Crystal, Functional, Remark, Effective work function of the metal on the dielectric [eV]
Bi3La on a-SiO2, ML-r2SCAN meta-GGA, a learned potential made the glass; this method failed a lab check, 3.64
largely disordered Nb3Ba on a-HfO2, ML-r2SCAN meta-GGA, a learned potential made the glass; this method failed a lab check, 3.33
CaTi on a-HfO2, ML-r2SCAN meta-GGA, a learned potential made the glass; this method failed a lab check, 3.27
"crystalline Re3Zn on a-HfO2, with 4.5 O/nm² at the interface", ML-r2SCAN meta-GGA, a learned potential made the glass; this method failed a lab check, 4.70
Zn3Lu on a-ZrO2, ML-r2SCAN meta-GGA, a learned potential made the glass; this method failed a lab check, 3.65
"crystalline MoHfC2 on a-Al2O3, with 2 O/nm² at the interface", ML-r2SCAN meta-GGA, a learned potential made the glass; this method failed a lab check, 3.87
Nb3Ni on amorphous HfO2 with 2 O/nm² between them, ML-r2SCAN meta-GGA, a learned potential made the glass; this method failed a lab check, 3.91
crystalline Au3Cu on amorphous HfO2 with 2 O/nm² between them, ML-r2SCAN meta-GGA, a learned potential made the glass; this method failed a lab check, 5.74
largely disordered Ca on a-Al2O3, ML-r2SCAN meta-GGA, a learned potential made the glass; this method failed a lab check, 3.14
Ca3V on a-HfO2, ML-r2SCAN meta-GGA, a learned potential made the glass; this method failed a lab check, 3.25
TiTl on a-SiO2, ML-r2SCAN meta-GGA, a learned potential made the glass; this method failed a lab check, 3.96
"Mn3W on a-HfO2, with 2 O/nm² at the interface", ML-r2SCAN meta-GGA, a learned potential made the glass; this method failed a lab check, 4.17